Learned estimates of DFT results:

[ML-r2SCAN+rVV10] CsH (space group Fm-3m): shear modulus G = 7 GPa
[ML-r²SCAN] PbPd5 (space group #191): shear modulus G = 37 GPa
[ML-r2SCAN+rVV10] Tl4OCl2 (space group Cmmm): shear modulus G = 9 GPa
[ML-r²SCAN] WTiTa (space group #189): shear modulus G = 68 GPa
[ML-r²SCAN] PtIrLa2Si4 (space group #38): shear modulus G = 60 GPa
[ML-r²SCAN] Sc(OH)3 (space group P63/m): shear modulus G = 33 GPa
[ML-r²SCAN] KGe2P3 (space group C2/c): shear modulus G = 23 GPa
[ML-r²SCAN] Dy2Pd2Ga (space group C2/c): shear modulus G = 31 GPa
[ML-r2SCAN+rVV10] Bi5Y11Sb6 (space group #65): shear modulus G = 37 GPa
[ML-r²SCAN] GaVTaC (space group #164): shear modulus G = 127 GPa
[ML-r2SCAN+rVV10] GaCa2SbO6 (space group #14): shear modulus G = 96 GPa
[ML-r²SCAN] Ti2InSe4 (space group #227): shear modulus G = 20 GPa